Predictions of a model fitted to DFT for real and hypothetical materials:

| crystal | space group | functional | dielectric loss factor ε″ at 633 nm wavelength |
|---|---|---|---|
| Gd2MnCu10Rh2 | Ama2 | ML-DFT (r2SCAN) | 21.1 |
| Ti2Ni2Zn3 | No. 166 | ML-DFT (r2SCAN) | 21.1 |
| Hf6NiGe2 | P-62m | ML-DFT (r2SCAN) | 21.5 |
| SrCu2Ga | No. 59 | ML-DFT (r2SCAN) | 11.7 |
| Ca2TiGe3 | No. 69 | ML-DFT (r2SCAN) | 14.9 |
| La7Zr3N2 | Cmmm | ML-DFT (r2SCAN) | 20.3 |
| Y5Bi3Ru5Au2 | I4/mcm | ML-DFT (r2SCAN) | 20.3 |
| Al2Au3Zn6 | No. 189 | ML-DFT (r2SCAN) | 26.7 |
| Ba4V3Ni2N3 | C2/m | ML-DFT (r2SCAN) | 12.5 |
| Ba2Y2Cu2Sb4As2Pt3 | P3m1 | ML-DFT (r2SCAN) | 14.5 |
| Ti4TeC2Sb | No. 187 | ML-DFT (r2SCAN) | 15.8 |
| YAl3Si3 | No. 148 | ML-DFT (r2SCAN) | 15.8 |